- (001)-oriented Zr2AlAs surface in Amm2, #38: ML-r²SCAN+D4 specific surface energy 1.64 J m⁻²
- (110)-oriented Pb4PdS4 surface in I41md, #109: ML-r²SCAN+rVV10 specific surface energy 0.40 J m⁻²
- (201)-oriented KBaNb4WO9 surface in P4mm, #99: ML-r²SCAN specific surface energy 1.39 J m⁻²
- Te3SO8 in P-1, (001) surface: ML-r²SCAN+rVV10 specific surface energy 0.28 J m⁻²
- (210)-oriented MgSi5P2 surface in P-4m2, #115: ML-r²SCAN+rVV10 specific surface energy 1.25 J m⁻²
- (0001)-oriented AgSb4Se7 surface in P-3m1, #164: ML-r²SCAN+rVV10 specific surface energy 0.19 J m⁻²
- (110)-oriented NaCu3I4 surface in I-42m, #121: ML-r²SCAN specific surface energy 0.09 J m⁻²
- (013)-oriented Rb2CuVTe4 surface in Fddd, #70: ML-r²SCAN specific surface energy 0.14 J m⁻²
- Tl2C2O4 (thallium oxalate) in P21/c, #14, (001) face: ML-r²SCAN specific surface energy 0.17 J m⁻²
- (0001)-oriented Ti6C5As2 surface in P-3m1, #164: ML-r²SCAN+rVV10 specific surface energy 0.23 J m⁻²
- (20-1)-oriented Ra2Sr2CaTi5O15 surface in Pm, #6: ML-r²SCAN specific surface energy 1.10 J m⁻²
- (110)-oriented MgGa3As3Te surface in Pmn21, #31: ML-r²SCAN specific surface energy 0.49 J m⁻²